Approximate values: calculated results with some random noise added.

In approximate DFT-HSE06, the metastable transition level ε(−/0) measured from the VBM associated with the complex formed by Na incorporated on the Zn sublattice and the O vacancy in zinc(II) oxide is about 1.7 eV.
Evaluating the E_seg (from bulk Si) for substitutional Ga on Ge or Si sites at the Si0.75Ge0.25/Si(001) interface (0.84×10¹⁴ cm⁻²) (remark: the alloy is an ordered stand-in) with approximate DFT-r2SCAN gives about -0.13 eV.
Next is a substitutional Cd impurity (Al or Ga site) at the Al0.5Ga0.5As/GaAs(001) interface (1.56×10¹⁴ cm⁻²), where approximate DFT-r2SCAN puts the partitioning energy (bulk Al0.5Ga0.5As minus bulk GaAs) at about 0.01 eV.
We consider Rh-vacancy-assisted migration of Rh-site Co in rhodium metal, for which the approximate DFT-r2SCAN vacancy–solute binding energy (positive values indicate attraction) is 0.0 eV.
Here the segregation energy E_seg from the Si0.75Ge0.25 interior for the Si0.75Ge0.25/Si(110) interface containing Na interstitials (1.19×10¹⁴ cm⁻²) (remark: the alloy is an ordered stand-in) is given by approximate DFT-HSE06 as about 0.0 eV.
What does approximate DFT-r2SCAN give for the activation energy for diffusion (Ea) of Ni-vacancy-assisted migration of Ni-site Ag in nickel? about 2.51 eV.
Property: conduction band lineup (GaGeTe measured from MoSi2N4); system: GaGeTe/MoSi2N4 bilayer; approximate r2SCAN+rVV10 with HSE06 band edges value: about -0.36 eV.
Modelling Cl in an interfacial interstitial site of the Ge-on-Si(110) heterostructure (0.8×10¹⁴ cm⁻²) (remark: another sort of site lies lower) with approximate DFT-r2SCAN, one finds that the E_seg (from bulk Si) is -0.29 eV.
